{"formula": "tetragonal SnBe₂Sm₂O₇", "sg": "P-42₁m", "xc": "ML-r²SCAN", "electron effective mass m* [m_0]": 0.5}
{"formula": "Sn₂₅.₁Zn₆Hf₄.₂O₆₄.₇ glass", "xc": "ML-r²SCAN+rVV10", "remark": "a learned potential made the glass", "elastic modulus [GPa]": 127}
{"formula": "WSbTeS glass (atomic ratio W:Sb:Te:S = 42:4:19:35)", "xc": "ML-r²SCAN+rVV10", "remark": "a learned potential made the glass", "elastic modulus [GPa]": 64}
{"formula": "Sr2CuO3", "sg": "Immm", "case": "Sr migration by the vacancy mechanism, charge: 2, path: the easiest", "xc": "ML-r²SCAN on a learned potential's paths", "Em [eV]": 1.5}
{"formula": "orthorhombic Ti₂CaO₅", "sg": "Cmcm", "xc": "ML-r²SCAN", "valence-band hole effective mass [m_0]": 2.0}
{"formula": "MgS0.5Se0.5/In0.625Al0.375P on Al0.3125Ga0.6875As(001)", "xc": "ML-HSE06 + SOC", "remark": "this method failed a lab check", "VBM of MgS₀.₅Se₀.₅ relative to In₀.₆₂₅Al₀.₃₇₅P [eV]": -1.5}
{"formula": "orthorhombic antiperovskite Sr₃SiO(100)/trigonal SnS₂(0001) heterojunction", "xc": "ML-r²SCAN+rVV10 with HSE06 band edges", "VBM of Sr₃SiO relative to SnS₂ [eV]": 1.9}
{"formula": "Sr2CaHo3", "sg": "C2/m", "xc": "ML-r²SCAN", "plasma energy ħω_p [eV]": 1.7}
{"formula": "tetragonal Ta₄Ag₂SrO₁₂", "sg": "P4/nbm", "xc": "ML-r²SCAN", "electron effective mass m* [m_0]": 0.7}
{"formula": "monoclinic Al₄GeO₈", "sg": "C2/m", "case": "Ge self-interstitial (Geᵢ)", "xc": "ML-DD-RSH-CAM", "remark": "further charges may be stable", "acceptor ionization energy (0/-1) [eV]": 7.1}
{"formula": "orthorhombic CaAg(001) contact on orthorhombic LaYO₃(100)", "xc": "ML-r²SCAN+rVV10 with HSE06 band edges", "remark": "this method failed a lab check", "n-type SBH [eV]": 2.1}
{"formula": "c-BN(001)/TaIr₃ interface", "xc": "ML-r²SCAN", "specific interfacial energy [J m⁻²]": 4.5}
{"formula": "P42/mnm TaO2(100) on R-3m Bi2Te2Se(0001)", "xc": "ML-r²SCAN+rVV10 with HSE06 band edges", "remark": "this method failed a lab check", "n-type SBH [eV]": -0.7}
{"formula": "hexagonal GdB₃S₆", "sg": "P-6c2", "xc": "ML-HSE06, on the structure from r²SCAN", "electronic dielectric constant": 4.8}
{"formula": "amorphous Si78Ti22 oxynitride with 20% N", "xc": "an ML model of a learned potential", "mass density [g/cc]": 2.6}
{"formula": "tetragonal Pt₉Zn₃Al₂₀Ca₈", "sg": "I4/mmm", "xc": "ML-r²SCAN", "formation energy [eV atom⁻¹]": -0.8}
{"formula": "Ta₁₉.₃Si₁₀.₈O₆₉.₉ glass", "xc": "an ML model of a learned potential", "mass density [g/cc]": 5.1}
{"formula": "film of La(111) on antifluorite-structured Li₂O(111)", "xc": "ML-r²SCAN+rVV10", "remark": "this method failed a lab check", "reversible work per unit area to separate the interface into two free surfaces [J m⁻²]": 0.6}
{"formula": "monoclinic HgPbNa₂F₈", "sg": "P2/m", "xc": "ML-r²SCAN", "estimated band gap [eV]": 2.6}
{"formula": "(10-14) rhombohedral InScK₂I₆ surface", "sg": "R3", "xc": "ML-r²SCAN+rVV10", "VBM depth below vacuum [eV]": 5.5}
{"formula": "film of Fe(110) on wurtzite-structured BeO(11−20)", "xc": "ML-r²SCAN+rVV10", "remark": "this method failed a lab check", "reversible work per unit area to separate the interface into two free surfaces [J m⁻²]": 1.1}
{"formula": "largely disordered Ni3Sr on amorphous HfSiO4 with 4.5 O/nm² between them", "xc": "ML-r²SCAN", "remark": "a learned potential made the glass; this method failed a lab check", "EWF [eV]": 4.0}
{"formula": "Pbcn FeAl3Si2(110) on R-3m Bi4Te3(10-14)", "xc": "ML-r²SCAN+rVV10 with HSE06 band edges", "remark": "this method failed a lab check", "n-type SBH [eV]": 0.1}
{"formula": "(130) orthorhombic Sc₂CuKSe₄ surface", "sg": "Cmcm", "xc": "ML-r²SCAN", "VBM depth below vacuum [eV]": 4.6}